ML-r2SCAN meta-GGA gives LiMnPd2RuO6 (P4_2/mbc, tetragonal) an ε∞ of 10.2.